Output of a DFT surrogate for materials that may not exist (not simulated directly)

Calculations on Tb2Co(SO4)2(TeO3)2 in P-1 with ML-r2SCAN+U yield a distance to the next conduction band of its spin of 0.33 eV. With ML-r2SCAN+U, we obtain for Zn3NiAu8O16 in Ibam a distance to the next conduction band of its spin of 0.13 eV. With ML-r²SCAN, we obtain for Li3Sc2USe6 in C2/m a distance to the next conduction band of its spin of 0.22 eV. With ML-r²SCAN, we obtain for Gd2GeB2O8 in P2_1/c a distance to the next conduction band of its spin of 0.00 eV.